Estimated by a model fitted to DFT

- silicon, Ag replacing a Si atom next to a S_Si substitution: surrogate HSE06 pair binding energy at total charge -1 2.27 eV
- rock-salt MgO, Re_Mg substitution paired with zinc in place of one magnesium atom: surrogate HSE06 binding energy (positive if they attract) (Fermi level at mid-gap) 0.25 eV
- cubic BN, substitutional tungsten on the boron sublattice beside substitutional carbon on the nitrogen sublattice: ML-HSE06 binding energy (positive if they attract) (C_N(-1) + W_B(+3) → C_N–W_B(+2)) 3.45 eV
- bixbyite In2O3, As on O's site next to Ni on In's site: ML-HSE06 binding energy (positive if they attract) (As_O(+5) + Ni_In(-1) → As_O–Ni_In(+4)) 3.39 eV
- Si2N2O in Cmc21, interstitial Si next to the S-on-O substitution: surrogate HSE06 pair binding energy at total charge +2 0.66 eV
- 3C-SiC, As on C's site next to Te on C's site: estimated HSE06 complex binding energy for total charge +3 -1.01 eV
- alpha-Al2O3 in R-3c, interstitial O atom in the first coordination shell of an extra Fe atom between lattice sites: ML-estimated HSE06 energy released by the reaction Fe_i(+3) + O_i(0) → Fe_i–O_i(+3) 0.49 eV
- wurtzite AlN, Mn substituting for Al and a single N vacancy side by side: estimated HSE06 charge-conserving binding energy for Mn_Al(-1) + v_N(+1) → Mn_Al–v_N(0) 1.52 eV
- wurtzite GaN, nearest-neighbor pair of Na substituting for Ga and Hf replacing a Ga atom: surrogate HSE06 charge-neutral pair binding energy 3.32 eV
- HfZrO4 in Pc, complex of a Sr_Hf substitution and a V_Hf vacancy, an ordered alloy: estimated HSE06 binding energy in the neutral charge state 1.74 eV
- hexagonal La2O3, N on O's site next to Sb on La's site: ML-predicted HSE06 stabilization energy of the pair in N_O(+2) + Sb_La(+2) → N_O–Sb_La(+4) 0.55 eV
- zinc-blende GaAs in F-43m, nearest-neighbour configuration of Se occupying one As site and Ti occupying one Ga site: ML-HSE06 E_B (neutral) 0.18 eV
- InGaZnO4 in P2/m, complex of bromine at an oxygen site and a P_In substitution, an ordered alloy: ML-predicted HSE06 pair binding energy for a Fermi level at mid-gap -0.46 eV
- quartz (SiO2) in P3221, nearest-neighbour configuration of the K_i defect and a single O interstitial: ML-HSE06 binding energy (positive if they attract) (between neutral defects) 5.04 eV
- β-Ga2O3, Fe replacing a Ga atom next to interstitial Ni: surrogate HSE06 complex binding energy with E_F at mid-gap 0.06 eV
- zinc-blende InP, F at a P site paired with Se at a P site: estimated HSE06 neutral binding energy 0.48 eV